Estimated by a model fitted to DFT

## TbAs(100) deposited on KYS2(0001)
ML-predicted r²SCAN+rVV10 results
remark: this method failed a lab check: work of separation
work of separation (WoS): 0.25 J/m²

## CsCuO(100) deposited on ferroelectric orthorhombic ZrO2(100)
ML-predicted r²SCAN+rVV10 results
work of separation (WoS): 1.07 J/m²